Neural-network predictions for possibly hypothetical materials (not first-principles results).

Crystal; Symmetry; Functional; Photon energy hν at the 10 per micron onset of direct absorption [eV]
CsMnTmSe3; Cmcm; ML-r2SCAN+rVV10 shifted to the HSE06 gap; 3.42
Cl₂DyF; #15; ML-r2SCAN shifted to the HSE06 gap; 6.82
AsBaKO₄; #62; ML-r2SCAN shifted to the HSE06 gap; 7.09
AlCl₄; #12; ML-r2SCAN+rVV10 shifted to the HSE06 gap; 6.50
C4H5FO2; P21/c; ML-r2SCAN+rVV10 shifted to the HSE06 gap; 5.45
F₁₂MnTa₂; #2; ML-r2SCAN+U+rVV10 shifted to the HSE06 gap; 6.71
K₃Mn₂O₆Rb; #5; ML-r2SCAN+rVV10 shifted to the HSE06 gap; 3.51
Br₂Hg₃Te₂; #199; ML-r2SCAN+rVV10 shifted to the HSE06 gap; 3.06
K2Te3S3; P63/m; ML-r2SCAN+rVV10 shifted to the HSE06 gap; 1.86
BiSbS4; Ibca; ML-r2SCAN shifted to the HSE06 gap+SOC; 1.85
C₃₂H₃₀Cl₂N₆Pd; #5; ML-r2SCAN+rVV10 shifted to the HSE06 gap; 4.19
BaBr₃Yb; #62; ML-r2SCAN shifted to the HSE06 gap+SOC; 2.99
Cs3Sr2NpO6; C2/m; ML-r2SCAN shifted to the HSE06 gap; 5.41
pyrochlore thulium titanate; -; ML-r2SCAN+U shifted to the HSE06 gap; 4.82
Ba2MnPdO6; R-3; ML-r2SCAN+U shifted to the HSE06 gap; 1.87
CrO₈P₂Sm; #164; ML-r2SCAN+U shifted to the HSE06 gap; 5.90